Learned estimates of DFT results for possibly hypothetical materials (not first-principles results):

## PtIn₂/H-terminated diamond(100) Schottky junction
ML-r2SCAN with HSE06 band edges results
remark: this method failed a lab check
electron barrier: 4.9 eV

## HfSn on diamond(110)
ML-r2SCAN with HSE06 band edges results
remark: this method failed a lab check
electron barrier: 4.3 eV

## TaC/Ge(110) Schottky junction
ML-r2SCAN with HSE06 band edges results
remark: this method failed a lab check
electron barrier: 0.5 eV

## PtSn/Ge(100) Schottky junction
ML-r2SCAN with HSE06 band edges results
remark: this method failed a lab check
electron barrier: 0.7 eV

## PtGa₂/O-terminated diamond(100) Schottky junction
ML-r2SCAN with HSE06 band edges results
remark: this method failed a lab check
electron barrier: 3.6 eV

## NiAl/AlGaN₂(101̄0) Schottky junction
ML-r2SCAN with HSE06 band edges results
remark: this method failed a lab check
electron barrier: 1.9 eV

## Ta2Se on InP(110)
ML-r2SCAN with HSE06 band edges results
remark: this method failed a lab check
electron barrier: 0.2 eV

## Rh₃Se₈/In₂AsP(001) Schottky junction
ML-r2SCAN with HSE06 band edges results
remark: this method failed a lab check
electron barrier: 0.0 eV

## MgEr on AlAs(001)
ML-r2SCAN with HSE06 band edges results
remark: this method failed a lab check; 4f levels left out
electron barrier: 0.4 eV

## PdGa/ZnO(0001) Schottky junction
ML-r2SCAN with HSE06 band edges results
remark: this method failed a lab check
electron barrier: 0.1 eV

## Hf₂Ga/H-terminated diamond(111) Schottky junction
ML-r2SCAN with HSE06 band edges results
remark: this method failed a lab check
electron barrier: 4.8 eV

## PdAs₂/ZnO(0001̄) Schottky junction
ML-r2SCAN with HSE06 band edges results
remark: this method failed a lab check
electron barrier: 1.0 eV

## Re on 3C-SiC(001)
ML-r2SCAN with HSE06 band edges results
remark: this method failed a lab check
electron barrier: 0.6 eV

## ZrH on GaN(10-10)
ML-r2SCAN with HSE06 band edges results
remark: this method failed a lab check
electron barrier: 0.7 eV

## VSb₂/GaN(0001) Schottky junction
ML-r2SCAN with HSE06 band edges results
remark: this method failed a lab check
electron barrier: 0.6 eV

## ZrGa₂/SiGe(100) Schottky junction
ML-r2SCAN with HSE06 band edges results
remark: this method failed a lab check
electron barrier: 0.4 eV

## CaGe2 on AlGaSb2(001)
ML-r2SCAN with HSE06 band edges results
remark: this method failed a lab check
electron barrier: 0.2 eV

## NiSi2 on 6H-SiC(000-1)
ML-r2SCAN with HSE06 band edges results
remark: this method failed a lab check
electron barrier: 1.0 eV

## PdTe/ZnO(0001) Schottky junction
ML-r2SCAN with HSE06 band edges results
remark: this method failed a lab check
electron barrier: -0.4 eV

## VNi3 on Ge(001)
ML-r2SCAN with HSE06 band edges results
remark: this method failed a lab check
electron barrier: 0.6 eV

## Sr/ZnO(101̄0) Schottky junction
ML-r2SCAN with HSE06 band edges results
remark: this method failed a lab check
electron barrier: -0.2 eV

## NbB₂/AlGaN₂(0001̄) Schottky junction
ML-r2SCAN with HSE06 band edges results
remark: this method failed a lab check
electron barrier: 1.9 eV

## YNi on CdTe(001)
ML-r2SCAN with HSE06 band edges results
remark: this method failed a lab check
electron barrier: 0.1 eV

## PdGa on Ge(111)
ML-r2SCAN with HSE06 band edges results
remark: this method failed a lab check
electron barrier: 0.6 eV

## CoSn2 on F-terminated diamond(111)
ML-r2SCAN with HSE06 band edges results
remark: this method failed a lab check
electron barrier: 0.8 eV

## Zr₂Ag/AlN(0001̄) Schottky junction
ML-r2SCAN with HSE06 band edges results
remark: this method failed a lab check
electron barrier: 1.3 eV

## CuGa₂/3C-SiC(110) Schottky junction
ML-r2SCAN with HSE06 band edges results
remark: this method failed a lab check
electron barrier: 0.7 eV

## W5Si3 on Si(110), with segregated Ge
ML-r2SCAN with HSE06 band edges results
remark: this method failed a lab check
electron barrier: 0.5 eV

## TaNi₂Ga/Ge(111) Schottky junction
ML-r2SCAN with HSE06 band edges results
remark: this method failed a lab check
electron barrier: 0.5 eV

## ZrNi₂Ga/4H-SiC(0001) Schottky junction
ML-r2SCAN with HSE06 band edges results
remark: this method failed a lab check
electron barrier: 1.1 eV

## Mo₂B/4H-SiC(0001) Schottky junction
ML-r2SCAN with HSE06 band edges results
remark: this method failed a lab check
electron barrier: 1.1 eV

## V₃Sn/ZnO(0001) Schottky junction
ML-r2SCAN with HSE06 band edges results
remark: this method failed a lab check
electron barrier: -0.7 eV